These calculated values have been blurred a little, so none is exact

polar orthorhombic HfO2, nearest-neighbour pair of the Sc_Hf substitutional defect and an extra H atom between lattice sites; approximate HSE06; location of ε(0/-2) above the valence band edge 4.04 eV
HfZrO4 in Pc, nearest-neighbor pair of yttrium in place of one zirconium atom and fluorine replacing an oxygen atom, an ordered alloy; approximate HSE06; transition level above valence band (0/-2) 5.65 eV